Mg4As6N12S (I-43m), sulfur monovacancy
functional: ML-r²SCAN with HSE06 band edges
remark: further charges may be stable
(+1/0) defect level above the top of the valence band: 1.97 eV

YBiO4 (P2/c), hydrogen interstitial
functional: ML-r²SCAN with HSE06 band edges
remark: further charges may be stable
(+1/0) defect level above the top of the valence band: 2.15 eV

AsS (R-3m), S vacancy
functional: ML-DD-RSH-CAM
remark: further charges may be stable
(+1/0) defect level above the top of the valence band: 0.16 eV

lanthanum metaphosphate (LaP3O9) (C2/m), interstitial lanthanum
functional: ML-HSE06 hybrid DFT
remark: further charges may be stable
(+1/0) defect level above the top of the valence band: 5.50 eV

ordered Cd0.5Zn0.5Te (P-4m2), substitutional indium impurity at the cadmium site
functional: ML-HSE06 hybrid DFT
remark: further charges may be stable
(+1/0) defect level above the top of the valence band: 1.78 eV

AlWO4 (C2/m), substitutional chlorine impurity at the oxygen site
functional: ML-HSE06 hybrid DFT
remark: further charges may be stable
(+1/0) defect level above the top of the valence band: 1.68 eV

Ca3Al2P4 (C2/c), substitutional nickel impurity at the aluminum site
functional: ML-HSE06 hybrid DFT
remark: further charges may be stable
(+1/0) defect level above the top of the valence band: 0.01 eV

ordered Mg0.5Cd0.5Te (Pna2_1), antisite tellurium on the cadmium sublattice
functional: ML-r²SCAN+rVV10 with HSE06 band edges
remark: further charges may be stable
(+1/0) defect level above the top of the valence band: 0.65 eV